Machine-learning estimates, not calculations

Within ML-r2SCAN+rVV10, hexagonal Lu(0001) on top of hexagonal Zn(0001) is found to have a work of separation of 2.63 J/m².

rhombohedral BaGeF<sub>6</sub>(11-20) on top of tetragonal CaO<sub>2</sub>(001) was studied in ML-r2SCAN+rVV10, where its work of separation equals 0.51 J/m².